Machine-learned estimates follow: all values approximate what the named method would give, and none is a calculation or measurement. Some random noise has been added.

System: Au(001) on TaB(101) (CrB structure) with C at an areal density of 6.4 nm^-2 between them (remark: this method has passed no lab check, and failed one on pairs that react); functional: ML-predicted r2SCAN+rVV10; relaxed work of separation (impurity left on the energetically preferred surface): about 1.96 J/m^2.
Using ML-predicted HSE06, we find that the Eb for neutral pair from neutral constituents (positive = bound) for the Wᵢ–Auᵢ center in monoclinic InGaZnO₄ (P2/m, an ordered alloy) is 1.2 eV.
The ML-predicted HSE06 value of the binding energy of the complex for neutral pair from neutral constituents (positive = bound) for Be on Al's site next to interstitial Ti in rhombohedral LaAlO3 (R-3c) is 6.28 eV.
System: B on Si's site next to Fe on Ge's site in zinc-blende SiGe (F-43m, an ordered alloy); functional: ML-predicted HSE06; association energy (energy released on pairing) for neutral defects: about 0.02 eV.
Q: What is the ML-predicted HSE06 binding energy (positive if they attract) (between neutral defects) for Fe on Cu's site next to interstitial Au in Cu2O (Pn-3m)? A: 2.6 eV.
When F_O–Sc_Si in alpha-quartz silicon dioxide is treated with ML-predicted HSE06, the binding energy (positive if they attract) (between neutral defects) is 6.3 eV.
The ML-predicted HSE06 prediction for the association energy for neutral pair from neutral constituents (positive means attraction) of a nearest-neighbor Cd_Si–Ruᵢ pair in Si is about 2.0 eV.
Q: What is the ML-predicted HSE06 binding energy of the complex for neutral pair from neutral constituents (positive if bound) for a pair made of C-site Te and Si-site vanadium in 3C-SiC? A: about 1.2 eV.
In the ML-predicted r2SCAN description of C on the Si sublattice at the junction of Dy2O3 and SiGe(001) (remark: an idealized interface; a learned potential made the glass), the best-site segregation energy is about -1.3 eV.
Question: For the As_Si substitutional defect in the interfacial region of V/SiGe(110) (remark: an idealized interface), what is the segregation energy per dopant atom in ML-predicted r2SCAN? Answer: -1.0 eV.
